Estimated by a model fitted to DFT

[surrogate DFT-r2SCAN] InGaAs2 (space group P-4m2), Ni migration by the interstitial mechanism, ordered zinc-blende, charge +2: migration barrier = 0.59 eV
[ML-estimated DFT-r2SCAN] Ge, Co_i diffusion, charge state 0: migration barrier = 0.15 eV
[ML-estimated DFT-HSE06] rutile GeO2 (space group P42/mnm, No. 136), In_i diffusion, charge state +3: migration barrier = 0.68 eV
[ML-DFT-HSE06] ZnTe, Re_i diffusion, charge state 0: migration barrier = 1.09 eV
[ML-estimated DFT-HSE06] rutile SnO2 (space group P42/mnm, No. 136), Te_i diffusion, charge state +4: migration barrier = 1.69 eV
[ML-predicted DFT-r2SCAN] InP, Ni_i diffusion, charge state 0: migration barrier = 0.73 eV
[estimated DFT-r2SCAN] Si, v_Si-mediated As_Si diffusion, charge state +1: migration barrier = 1.18 eV
[ML-DFT-r2SCAN] GaAs, F_i diffusion, charge state +1: migration barrier = 1.24 eV
[ML-estimated DFT-HSE06] bulk 2H-WSe2 (space group P63/mmc, No. 194), Si_i diffusion, charge state +2: migration barrier = 1.2 eV
[ML-DFT-HSE06] HfO2 (space group P21/c), Y migration by the vacancy mechanism, monoclinic, on Hf's site, paired with a vacancy of Hf, charge -5: migration barrier = 2.77 eV
[ML-estimated DFT-r2SCAN] ZnO, Al_i diffusion, charge state +1: migration barrier = 1.12 eV
[estimated DFT-HSE06] Al2O3 (space group R-3c), Li migration by the vacancy mechanism, corundum, on Al's site, paired with a vacancy of Al, charge -5: migration barrier = 2.09 eV
[ML-predicted DFT-HSE06] cuprite Cu2O (space group Pn-3m, No. 224), N_i diffusion, charge state -1: migration barrier = 1.24 eV
[ML-estimated DFT-HSE06] monoclinic ZrO2 (space group P21/c, No. 14), v_O-mediated Te_O diffusion, charge state 0: migration barrier = 3.13 eV
[ML-DFT-r2SCAN] bixbyite In2O3 (space group Ia-3, No. 206), Ni_i diffusion, charge state +1: migration barrier = 0.61 eV
[ML-predicted DFT-r2SCAN] garnet Al5Y3O12 (space group Ia-3d, No. 230), Pd_i diffusion, charge state 0: migration barrier = 0.49 eV